# Machine-learning estimates for materials that may not exist (not calculations)

ML-r²SCAN predicts that Y4GaN5 (space group Cmcm) (at 300 kelvin) has a four phonon percent of heat carrying phonons scattering of 9.9.